# Output of a DFT surrogate for materials that may not exist (not simulated directly)

We ran ML-r²SCAN+rVV10 with HSE06 band edges on an orthorhombic PbCl2(101)/cubic Rb2Se(110) junction, lattice match 2 and found that its CBM of PbCl2 relative to Rb2Se is -0.42 eV.
We ran ML-r²SCAN+rVV10 with HSE06 band edges on a rhombohedral NiCl2(0001)/rhombohedral NiBr2(0001) junction and found that its CBM of NiCl2 relative to NiBr2 is 0.04 eV.
We ran ML-r²SCAN+rVV10 with HSE06 band edges on a tetragonal Ga2AsP(001) [zincblende (100)]/cubic InP(110) junction and found that its CBM of Ga2AsP relative to InP is 0.69 eV.
When F-43m CdS(110) on I4/mmm Ca4P2O(001) is calculated with ML-r²SCAN+rVV10 with HSE06 band edges, the CBM of CdS relative to Ca4P2O is -0.85 eV.
When Pnma LaInO3(110) on P-3m1 SrMg2As2(0001) is calculated with ML-r²SCAN+rVV10 with HSE06 band edges, the CBM of LaInO3 relative to SrMg2As2 is -0.13 eV.
We ran ML-r²SCAN+rVV10 with HSE06 band edges on a tetragonal PdSe(001)/cubic Ge(100) junction, lattice match 3 and found that its CBM of PdSe relative to Ge is -0.55 eV.
We ran ML-r²SCAN+rVV10 with HSE06 band edges on a tetragonal ZnGa2Te4(100)/rhombohedral TeO3(01-12) junction and found that its CBM of ZnGa2Te4 relative to TeO3 is 1.34 eV.
When a cubic LiF(100)/cubic Na3OCl(100) junction is calculated with ML-r²SCAN+rVV10 with HSE06 band edges, the CBM of LiF relative to Na3OCl is 4.25 eV.
We ran ML-r²SCAN+rVV10 with HSE06 band edges on a rhombohedral B6P(01-12)/tetragonal MgAs4(100) junction and found that its CBM of B6P relative to MgAs4 is 0.56 eV.
When a rhombohedral Sr3P2O8(0001)/tetragonal Sr3SiO5(110) junction is calculated with ML-r²SCAN+rVV10 with HSE06 band edges, the CBM of Sr3P2O8 relative to Sr3SiO5 is 0.33 eV.
When an orthorhombic BaCl2(100)/orthorhombic CaCl2(010) junction is calculated with ML-r²SCAN+rVV10 with HSE06 band edges, the CBM of BaCl2 relative to CaCl2 is -0.81 eV.
When a TiO2(112) (I41/amd)/rhombohedral Ba3V2O8(01-12) junction is calculated with ML-r²SCAN+rVV10 with HSE06 band edges, the CBM of TiO2 relative to Ba3V2O8 is -1.90 eV.
We ran ML-r²SCAN+rVV10 with HSE06 band edges on an orthorhombic BaCO3(100)/rhombohedral LaAlO3(0001) junction and found that its CBM of BaCO3 relative to LaAlO3 is 1.14 eV.
We ran ML-r²SCAN+rVV10 with HSE06 band edges on R3m RbIO3(11-20) on F-43m AlAs(110), fit 2 and found that its CBM of RbIO3 relative to AlAs is -0.93 eV.
When a tetragonal MgSiAs2(001)/orthorhombic BaGeO3(001) junction is calculated with ML-r²SCAN+rVV10 with HSE06 band edges, the CBM of MgSiAs2 relative to BaGeO3 is -0.19 eV.
When an orthorhombic Rb2P3(111)/cubic CdSe(110) junction is calculated with ML-r²SCAN+rVV10 with HSE06 band edges, the CBM of Rb2P3 relative to CdSe is 1.36 eV.
We ran ML-r²SCAN+rVV10 with HSE06 band edges on an orthorhombic Ag3PSe4(010)/cubic TaRuSb(110) junction and found that its CBM of Ag3PSe4 relative to TaRuSb is -0.10 eV.
When a tetragonal SrWO4(101)/cubic ZrO2(111) junction is calculated with ML-r²SCAN+rVV10 with HSE06 band edges, the CBM of SrWO4 relative to ZrO2 is 0.85 eV.
We ran ML-r²SCAN+rVV10 with HSE06 band edges on a tetragonal AgLaOS(001)/cubic PbS(100) junction and found that its CBM of AgLaOS relative to PbS is 1.61 eV.
We ran ML-r²SCAN+rVV10 with HSE06 band edges on a hexagonal YCuO2(11-20)/rhombohedral KErTe2(10-11) junction, lattice match 2 (remark: 4f levels left out) and found that its CBM of YCuO2 relative to KErTe2 is 1.10 eV.
We ran ML-r²SCAN+rVV10 with HSE06 band edges on an orthorhombic LaScO3(001)/cubic PbTe(100) junction and found that its CBM of LaScO3 relative to PbTe is 2.95 eV.
When a rhombohedral RbLaO2(10-14)/orthorhombic SrSnO3(001) junction is calculated with ML-r²SCAN+rVV10 with HSE06 band edges, the CBM of RbLaO2 relative to SrSnO3 is 2.18 eV.
We ran ML-r²SCAN+rVV10 with HSE06 band edges on a rhombohedral CuCrO2(1-102)/cubic ZnTe(110) junction and found that its CBM of CuCrO2 relative to ZnTe is 0.58 eV.
We ran ML-r²SCAN+rVV10 with HSE06 band edges on an orthorhombic Mg2PN3(100)/orthorhombic BiGaO3(010) junction and found that its CBM of Mg2PN3 relative to BiGaO3 is 3.54 eV.
We ran ML-r²SCAN+rVV10 with HSE06 band edges on an orthorhombic Ca2Al2O5(010)/cubic MnSe(100) junction and found that its CBM of Ca2Al2O5 relative to MnSe is 0.56 eV.
We ran ML-r²SCAN+rVV10 with HSE06 band edges on a cubic CsAu(110)/cubic Na2S(111) junction and found that its CBM of CsAu relative to Na2S is -1.17 eV.
We ran ML-r²SCAN+rVV10 with HSE06 band edges on a tetragonal Ba2ZrS4(001)/orthorhombic K2S3(010) junction and found that its CBM of Ba2ZrS4 relative to K2S3 is -1.04 eV.
When Fm-3m NaBr(110) on F-43m TiNiSn(110) is calculated with ML-r²SCAN+rVV10 with HSE06 band edges, the CBM of NaBr relative to TiNiSn is 0.71 eV.
We ran ML-r²SCAN+rVV10 with HSE06 band edges on a rhombohedral CdCN2(01-12)/hexagonal InN(11-20) junction and found that its CBM of CdCN2 relative to InN is 2.89 eV.
We ran ML-r²SCAN+rVV10 with HSE06 band edges on a rhombohedral Y6WO12(11-20)/tetragonal Cu2CdSiTe4(001) junction and found that its CBM of Y6WO12 relative to Cu2CdSiTe4 is 1.35 eV.
We ran ML-r²SCAN+rVV10 with HSE06 band edges on a hexagonal MnTe(0001)/orthorhombic Ca2GeO4(101) junction and found that its CBM of MnTe relative to Ca2GeO4 is -2.12 eV.
When P-3m1 CaMg2Bi2(0001) on P-4m2 Si3Ge(112) [diamond structure (110)] is calculated with ML-r²SCAN+rVV10 with HSE06 band edges, the CBM of CaMg2Bi2 relative to Si3Ge is 0.23 eV.